Neural-network predictions for materials that may not exist:

When amorphous Si91C7Ni2 at 2.154 g/cm³ is calculated with ML-r2SCAN+rVV10 (remark: a learned potential made the glass), the energy of formation ΔEf is 0.3 eV per atom.
We ran ML-r2SCAN+rVV10 on melt-quenched amorphous Ca0.49Al0.34Sc0.17O0.502N0.502 (remark: a learned potential made the glass) and found that its energy of formation ΔEf is -2.2 eV per atom.
When melt-quenched amorphous 54.3HfO2-30.1SiO2-9.2Lu2O3-6.4Al2O3 (mol%) is calculated with ML-r2SCAN+rVV10 (remark: a learned potential made the glass), the energy of formation ΔEf is -3.5 eV per atom.
We ran ML-r2SCAN+rVV10 on amorphous Y54Si10Sb7S29 (remark: a learned potential made the glass) and found that its energy of formation ΔEf is -1.5 eV per atom.
We ran ML-r2SCAN+rVV10 on amorphous Hf56Ta29W15 oxide (remark: a learned potential made the glass) and found that its energy of formation ΔEf is -3.2 eV per atom.
We ran ML-r2SCAN+rVV10 on melt-quenched amorphous 49ZrO2-38TiO2-13WO3 (mol%) (remark: a learned potential made the glass) and found that its energy of formation ΔEf is -3.3 eV per atom.
When melt-quenched amorphous Zr27As4Sb11Se58 is calculated with ML-r2SCAN+rVV10 (remark: a learned potential made the glass), the energy of formation ΔEf is -1.0 eV per atom.
We ran ML-r2SCAN+rVV10 on melt-quenched amorphous 40.8P2O5-49.3HfO2-9.9SiO2 (mol%) (remark: a learned potential made the glass) and found that its energy of formation ΔEf is -2.9 eV per atom.
We ran ML-r2SCAN+rVV10 on melt-quenched amorphous 52.3HfO2-16.3Nb2O5-31.4ZrO2 (mol%) (remark: a learned potential made the glass) and found that its energy of formation ΔEf is -3.4 eV per atom.
When amorphous Ti47Zr42Nb11 oxide is calculated with ML-r2SCAN+rVV10 (remark: a learned potential made the glass), the energy of formation ΔEf is -3.4 eV per atom.
We ran ML-r2SCAN+rVV10 on melt-quenched amorphous 90.4HfO2·6.4Ta2O5·3.2ZrO2 (remark: a learned potential made the glass) and found that its energy of formation ΔEf is -3.6 eV per atom.
We ran ML-r2SCAN+rVV10 on melt-quenched amorphous 65.8SnO2·18.8Ga2O3·15.4In2O3 (remark: a learned potential made the glass) and found that its energy of formation ΔEf is -1.8 eV per atom.
When a-Ta66Ti22B12 is calculated with ML-r²SCAN (remark: a learned potential made the glass), the energy of formation ΔEf is 0.0 eV per atom.
We ran ML-r2SCAN+rVV10 on amorphous S87Ta13 oxide (remark: a learned potential made the glass) and found that its energy of formation ΔEf is -1.8 eV per atom.
When a-Pd89Hf7Ti4 is calculated with ML-r²SCAN (remark: a learned potential made the glass), the energy of formation ΔEf is -0.3 eV per atom.
When melt-quenched amorphous 60In2O3-20.8ZnO-19.2BaO (mol%) is calculated with ML-r2SCAN+rVV10 (remark: a learned potential made the glass), the energy of formation ΔEf is -1.9 eV per atom.
We ran ML-r2SCAN+rVV10 on amorphous Al69In31 oxide (remark: a learned potential made the glass) and found that its energy of formation ΔEf is -2.8 eV per atom.
We ran ML-r2SCAN+rVV10 on melt-quenched amorphous Ge25As30Sb15Se30 (remark: a learned potential made the glass) and found that its energy of formation ΔEf is 0.0 eV per atom.
We ran ML-r2SCAN+rVV10 on melt-quenched amorphous Ge62Te38 (remark: a learned potential made the glass) and found that its energy of formation ΔEf is 0.1 eV per atom.
When amorphous C96Si4 at 2.985 g/cm³ is calculated with ML-r2SCAN+rVV10 (remark: a learned potential made the glass), the energy of formation ΔEf is 0.6 eV per atom.
We ran ML-r2SCAN+rVV10 on melt-quenched amorphous 55.7HfO2-30.7TiO2-13.6Lu2O3 (mol%) (remark: a learned potential made the glass) and found that its energy of formation ΔEf is -3.6 eV per atom.
We ran ML-r2SCAN+rVV10 on melt-quenched amorphous Ge42Te55S3 (remark: a learned potential made the glass) and found that its energy of formation ΔEf is 0.1 eV per atom.
We ran ML-r²SCAN on a-Fe68Co17Zr6B9 (remark: a learned potential made the glass) and found that its energy of formation ΔEf is 0.0 eV per atom.
When melt-quenched amorphous 82TiO2·18HfO2 is calculated with ML-r2SCAN+rVV10 (remark: a learned potential made the glass), the energy of formation ΔEf is -3.4 eV per atom.
We ran ML-r2SCAN+rVV10 on melt-quenched amorphous 67.5TiO2-15.9La2O3-11.9Al2O3-4.6Ta2O5 (mol%) (remark: a learned potential made the glass) and found that its energy of formation ΔEf is -3.4 eV per atom.
We ran ML-r2SCAN+rVV10 on melt-quenched amorphous 28.2Ta2O5-46.5HfO2-12.7Nb2O5-12.7ZrO2 (mol%) (remark: a learned potential made the glass) and found that its energy of formation ΔEf is -3.3 eV per atom.
We ran ML-r2SCAN+rVV10 on melt-quenched amorphous 32.6Al2O3-58.2SiO2-9.2K2O (mol%) (remark: a learned potential made the glass) and found that its energy of formation ΔEf is -3.0 eV per atom.
We ran ML-r2SCAN+rVV10 on melt-quenched amorphous 25Al2O3-38.7HfO2-36.2SiO2 (mol%) (remark: a learned potential made the glass) and found that its energy of formation ΔEf is -3.3 eV per atom.
We ran ML-r2SCAN+rVV10 on melt-quenched amorphous Sb8Te35S57 (remark: a learned potential made the glass) and found that its energy of formation ΔEf is 0.1 eV per atom.
We ran ML-r2SCAN+rVV10 on melt-quenched amorphous Mg0.62Al0.21Ta0.12B0.05O0.588N0.481 (remark: a learned potential made the glass) and found that its energy of formation ΔEf is -2.1 eV per atom.
When melt-quenched amorphous Si36C40N24 (mass density 2.335 g cm⁻³) is calculated with ML-r2SCAN+rVV10 (remark: a learned potential made the glass), the energy of formation ΔEf is 0.0 eV per atom.
We ran ML-r2SCAN+rVV10 on melt-quenched amorphous Ge11Se56S33 (remark: a learned potential made the glass) and found that its energy of formation ΔEf is 0.0 eV per atom.